Surrogate-model predictions

Task: estimate the ML-predicted r²SCAN+rVV10 result for P4132 Mo3Al2C(110) on Pm-3m Ni3Si(110).
Answer: separation work 4.9 J m⁻²

Task: estimate the ML-predicted r²SCAN+rVV10 result for the Tm (10-11)/trigonal La2O3 (0001) interface (remark: this method failed a lab check: work of separation).
Answer: separation work 1.8 J m⁻²

Q: What does ML-predicted r²SCAN+rVV10 give for the LaAsTe (101)/CaGa2As2 (11-20) interface?
A: The separation work is 0.6 J m⁻².

Task: estimate the ML-predicted r²SCAN+rVV10 result for 6H SiC(0001)A on P63/m Ba4Ta2O9(0001).
Answer: separation work 0.9 J m⁻²

Task: estimate the ML-predicted r²SCAN+rVV10 result for the NaTaO3 (010)/Co (0001) interface (remark: this method failed a lab check: a work of adhesion's change between two substrates).
Answer: ideal work of separation (W_sep) 0.6 J m⁻²

Q: What does ML-predicted r²SCAN+rVV10 give for the NdS (100)/YGe (111) interface?
A: The separation work is 1.1 J m⁻².

Q: What does ML-predicted r²SCAN+rVV10 give for the rhombohedral Al2O3 (01-12)/HgCdO2 (11-1) interface?
A: The separation work is 1.8 J m⁻².

Q: What does ML-predicted r²SCAN+rVV10 give for C2/m Ni3Sn4(001) on Pmmn Ag3Sn(100)?
A: The separation work is 1.6 J m⁻².

Q: What does ML-predicted r²SCAN+rVV10 give for the Ta2Ni (110)/Ni2Si (100) interface?
A: The separation work is 5.1 J m⁻².

Task: estimate the ML-predicted r²SCAN+rVV10 result for the Y3Ge5 (010)/ScTaO4 (010) interface (remark: this method failed a lab check: work of separation).
Answer: separation work 1.3 J m⁻²

Task: estimate the ML-predicted r²SCAN+rVV10 result for the Nd2O3 (0001)/MgPSe3 (0001) interface.
Answer: separation work 0.4 J m⁻²

Task: estimate the ML-predicted r²SCAN+rVV10 result for Pnma HfSi(110) on P4/mmm CoPt(001).
Answer: separation work 4.6 J m⁻²

Q: What does ML-predicted r²SCAN+rVV10 give for the NbIr3 (100)/Fe3O4 (100) interface?
A: The separation work is 3.5 J m⁻².

Task: estimate the ML-predicted r²SCAN+rVV10 result for the DyCl3 (001)/ZrGeTe4 (010) interface.
Answer: separation work 0.1 J m⁻²

Q: What does ML-predicted r²SCAN+rVV10 give for the Ta2Si (101)/Fe (110) interface (remark: this method has passed no lab check, and failed one on pairs that react)?
A: The ideal work of separation (W_sep) is 4.6 J m⁻².

Task: estimate the ML-predicted r²SCAN+rVV10 result for the PdCu3 (110)/YNiBi (110) interface (remark: this method failed a lab check: work of separation).
Answer: separation work 2.7 J m⁻²